Estimated by a model fitted to DFT

[ML-predicted r2SCAN+rVV10] post-perovskite CaPtO3(001)/rhombohedral YOF(0001): work of separation = 0.66 J/m²
[ML-predicted r2SCAN+rVV10] trigonal Ta2C(01-11)/cubic ZrMo2(111): work of separation = 4.95 J/m²
[ML-predicted r2SCAN+rVV10] bcc Ta(111)/rhombohedral RbLaO2(10-14) (remark: this method failed a lab check: work of separation): work of separation = 1.64 J/m²
[ML-predicted r2SCAN+rVV10] I4/mcm Hf2Si(001) on Fm-3m Th(111): work of separation = 2.93 J/m²
[ML-predicted r2SCAN+rVV10] tetragonal Ba3TiS5(001)/cubic CsCl(110): work of separation = 0.46 J/m²
[ML-predicted r2SCAN+rVV10] tetragonal YPO4(110)/zircon-type YVO4(110): work of separation = 1.4 J/m²
[ML-predicted r2SCAN+rVV10] tetragonal SnO2(100)/α-BiNbO4(110): work of separation = 1.58 J/m²
[ML-predicted r2SCAN+rVV10] trigonal Ta2C(0001)/tetragonal CoSn2(100): work of separation = 3.15 J/m²